{"formula": "monoclinic GeH₃I", "sg": "P2₁/c", "xc": "ML-r2SCAN+rVV10", "cohesive energy with SOC [eV per atom]": 2.4}
{"formula": "rhombohedral GaZnTeS", "sg": "R3m", "xc": "ML-r2SCAN+rVV10", "cohesive energy with SOC [eV per atom]": 3.0}
{"formula": "HfGe2ZnSb2", "sg": "I-42d", "xc": "ML-r²SCAN", "cohesive energy with SOC [eV per atom]": 3.6}
{"formula": "orthorhombic Ga₃TlSe₆", "sg": "Cmc2₁", "xc": "ML-r2SCAN+rVV10", "cohesive energy with SOC [eV per atom]": 3.2}
{"formula": "monoclinic Nb₂S₃", "sg": "Cc", "xc": "ML-r²SCAN", "cohesive energy with SOC [eV per atom]": 5.6}
{"formula": "Y2Pt3Zn5", "sg": "Cmc21", "xc": "ML-r²SCAN", "cohesive energy with SOC [eV per atom]": 3.8}
{"formula": "tetragonal PdRh₂Ir", "sg": "I4/mmm", "xc": "ML-r²SCAN", "cohesive energy with SOC [eV per atom]": 5.2}
{"formula": "monoclinic YPt₂Hf₃", "sg": "C2/m", "xc": "ML-r²SCAN", "cohesive energy with SOC [eV per atom]": 6.3}
{"formula": "rhombohedral Hf₂Zn₂Ca", "sg": "R3̄", "xc": "ML-r²SCAN", "cohesive energy with SOC [eV per atom]": 3.6}
{"formula": "tetragonal BaMnRh", "sg": "P4/nmm", "xc": "ML-r²SCAN", "cohesive energy with SOC [eV per atom]": 3.8}
{"formula": "rhombohedral Sc₂CGa", "sg": "R3̄m", "xc": "ML-r²SCAN", "cohesive energy with SOC [eV per atom]": 5.2}
{"formula": "orthorhombic Ca₂MgAg₂", "sg": "Immm", "xc": "ML-r²SCAN", "cohesive energy with SOC [eV per atom]": 2.6}
{"formula": "cubic WAg₁₂", "sg": "Im3̄", "xc": "ML-r²SCAN", "cohesive energy with SOC [eV per atom]": 3.1}
{"formula": "triclinic IrTe₈I₅", "sg": "P1̄", "xc": "ML-r2SCAN+rVV10", "cohesive energy with SOC [eV per atom]": 2.4}
{"formula": "tetragonal V₅Pt₄Al", "sg": "P4/mmm", "xc": "ML-r²SCAN", "cohesive energy with SOC [eV per atom]": 5.4}
{"formula": "cubic CdIr₂Te₄", "sg": "Fd3̄m", "xc": "ML-r2SCAN+rVV10", "cohesive energy with SOC [eV per atom]": 3.7}
{"formula": "monoclinic Hf₇ScIn₈Hg₈", "sg": "C2", "xc": "ML-r²SCAN", "cohesive energy with SOC [eV per atom]": 3.0}
{"formula": "monoclinic Sr₂Ir", "sg": "C2/m", "xc": "ML-r2SCAN+rVV10", "cohesive energy with SOC [eV per atom]": 3.7}
{"formula": "cubic Y₆Mg₂₃Ni", "sg": "Fm3̄m", "xc": "ML-r²SCAN", "cohesive energy with SOC [eV per atom]": 2.4}
{"formula": "KBO2", "sg": "P63/mmc", "xc": "ML-r²SCAN", "cohesive energy with SOC [eV per atom]": 5.7}
{"formula": "Ba4Bi2TeSe", "sg": "C2", "xc": "ML-r2SCAN+rVV10", "cohesive energy with SOC [eV per atom]": 3.9}
{"formula": "triclinic Mg₈Ag₄Sn₃Se₁₅", "sg": "P1", "xc": "ML-r²SCAN", "cohesive energy with SOC [eV per atom]": 3.2}
{"formula": "SiGe2S6", "sg": "C2/c", "xc": "ML-r2SCAN+rVV10", "cohesive energy with SOC [eV per atom]": 3.9}
{"formula": "orthorhombic Sc₃PtIn₂", "sg": "Cmmm", "xc": "ML-r²SCAN", "cohesive energy with SOC [eV per atom]": 4.4}
{"formula": "orthorhombic Zr₃WIr₄", "sg": "Cmmm", "xc": "ML-r²SCAN", "cohesive energy with SOC [eV per atom]": 7.0}
{"formula": "Ga4TiSb", "sg": "Cmmm", "xc": "ML-r²SCAN", "cohesive energy with SOC [eV per atom]": 3.2}
{"formula": "triclinic Cu₅InO₄", "sg": "P1̄", "xc": "ML-r²SCAN", "cohesive energy with SOC [eV per atom]": 4.1}
{"formula": "monoclinic RuTeS", "sg": "Cm", "xc": "ML-r²SCAN", "cohesive energy with SOC [eV per atom]": 4.1}
{"formula": "triclinic Ta₅Cr₂As", "sg": "P1", "xc": "ML-r²SCAN", "cohesive energy with SOC [eV per atom]": 6.0}
{"formula": "tetragonal RbNiPS₄", "sg": "I4/mcm", "xc": "ML-r2SCAN+rVV10", "cohesive energy with SOC [eV per atom]": 3.8}
{"formula": "Y2NiRh", "sg": "P21/m", "xc": "ML-r²SCAN", "cohesive energy with SOC [eV per atom]": 5.1}
{"formula": "monoclinic Rb₂SbBr₅", "sg": "C2/m", "xc": "ML-r2SCAN+rVV10", "cohesive energy with SOC [eV per atom]": 2.7}